C14H13N3O7 (P-1)
functional: ML-r²SCAN
h⁺ polaron eff. mass: 10 m0